Machine-learning estimates for real and hypothetical materials

Sn3MoN3 in P-3m1, trigonal
functional: ML-r2SCAN
plasma frequency: 5.2 eV

Y5Ge3N in Ama2, orthorhombic
functional: ML-r2SCAN
plasma frequency: 1.1 eV

Cu3SnTeSe2S in P2/m, monoclinic
functional: ML-r2SCAN+rVV10
plasma frequency: 2.5 eV

Ta3In2Cu18RuO42 in P1, triclinic
functional: ML-r2SCAN
plasma frequency: 0.4 eV

Au2Rh3Sn in R3m
functional: ML-r2SCAN
plasma frequency: 4.6 eV

Ba3LuIn4P3Ru3 in Pm
functional: ML-r2SCAN
plasma frequency: 2.9 eV

Nb2CuNiRh in P42/mnm, tetragonal
functional: ML-r2SCAN, from the Fermi surface
average plasma frequency: 3.8 eV

Sr8In3Fe4Ni3 in Pm, monoclinic
functional: ML-r2SCAN
plasma frequency: 1.6 eV

Pt2PdSi in Pnma, orthorhombic
functional: ML-r2SCAN
plasma frequency: 3.2 eV

Y6Zn2Co3Cu4Pd3 in P-62m, hexagonal
functional: ML-r2SCAN
plasma frequency: 2.6 eV

Ag37Pb2 in Cm, monoclinic
functional: ML-r2SCAN
intraband plasma energy at the r2SCAN level: 5.6 eV

In3Fe4Ni36Sb11 in P1, triclinic
functional: ML-r2SCAN
plasma frequency: 2.0 eV